Estimates, from a fitted model

Columns: ML-estimated compressional wave velocity [km/sec]; ML-estimated thermal conductivity k [W/(m K)]; ML-estimated Debye characteristic temperature [K]; ML-estimated melting point T_m [K]; ML-estimated Young's modulus [GPa]
Cs5Fe2Cl11 is 2.68, 0.87, 147, 777, 18
Mn2.8Fe0.5Si0.2P0.5 is 5.7, 4.00, 450, 1468, 200
I2O7 is 3.76, 5.6, 275, 465, 58
ErNbB3 is 7.3, 42.6, 631, 2660, 390
Te4MnGe3 is 3.37, 1.32, 209, 857, 56
Fe2CSe is 4.65, 8.4, 304, 1259, 100
Ge0.42Sn0.58Sb4Te7 is 3.02, 0.72, 171, 799, 47
Sr0.04Li0.968Mg0.032Ti2Al0.96O6 is 8.3, 3.33, 667, 1629, 210
Pr0.98Ti0.02 (space group No. 194) is 2.71, 8.1, 150, 1116, 36
La(NbO3)3 is 6.6, 1.69, 494, 1850, 200
RbGeO3 is 3.84, 2.27, 268, 1038, 45
YbFe2Ga10 is 4.67, 5.1, 323, 985, 140
Cd2CH2O5 is 4.69, 1.99, 325, 1101, 63
Y2Mg3Ge3O12 is 6.9, 4.24, 544, 1938, 170
ScBiPt is 3.97, 3.99, 234, 1623, 130
NaPb2Br5 is 2.25, 0.385, 127, 695, 22